Properties predicted by machine learning for materials that may not exist (not first-principles results):

Task: estimate the ML-r2SCAN+rVV10 result for triclinic C7H7ClN2O3 [No. 2].
Answer: predicted smallest direct gap including spin–orbit coupling (SOC) 2.44 eV

Q: What does ML-r2SCAN give for monoclinic lanthanum chloromolybdate [No. 7] (at 300 K)?
A: The percentage share of four-phonon interactions in the scattering of heat-conducting phonons is 15.0.

Q: What does ML-r2SCAN give for rhombohedral TlAg2RhF6 [No. 148]?
A: The cell volume per atom is 16.1 Å^3/atom.

Q: What does ML-r2SCAN+rVV10 give for glassy indium-germanium-antimony-tellurium (47 at.% In, 13 at.% Ge, 28 at.% Sb and 12 at.% Te) (remark: a learned potential made the glass)?
A: The bond length (mean) is 2.842 Å.

Q: What does ML-r2SCAN+U give for Nb7Mo8WO32 [P1]?
A: The net magnetic moment μ is 0.010 μB per atom.

Q: What does ML-r2SCAN give for cubic Sc6Pt7Al16 [No. 225]?
A: The Young's modulus (Y) is 186 GPa.

Task: estimate the ML-r2SCAN result for tetragonal Ga2YCoSi [No. 123].
Answer: K/G 1.81

Task: estimate the ML-r2SCAN+rVV10 result for glassy Ta-Sr-O (cation ratio Ta:Sr = 67:33) (remark: a learned potential made the glass).
Answer: mean cationic coordination number ⟨CN⟩ 6.22